Machine-learning estimates, not calculations

Within ML-estimated r2SCAN+rVV10, Cmcm Pd3S(110) on Fd-3m Ge(110) (remark: this method failed a lab check: work of separation) is found to have a work of separation W$_{sep}$ of 2.85 J/m2.
the Pnma FeB(001)/P6$_3$/mmc Sr(0001) interface was studied in ML-estimated r2SCAN+rVV10, where its work of separation W$_{sep}$ equals 1.86 J/m2.
Fm-3m GeTe(100) on Fddd InOF(101) was studied in ML-estimated r2SCAN+rVV10, where its work of separation W$_{sep}$ equals 0.55 J/m2.
Within ML-estimated r2SCAN+rVV10, the P2$_1$/m ZrSe$_3$(001)/Fm$\bar{3}$m MnS(100) interface is found to have a work of separation W$_{sep}$ of 0.44 J/m2.